These calculated values have been blurred a little, so none is exact

monoclinic HfO2 (P21/c), F on O's site next to Nb on Hf's site | approximate DFT-HSE06 (remark: some electrons of F_O–Nb_Hf(-3) may be the host's own) | Eb for n-type limit, EF = Ec (positive means attraction) 0.39 eV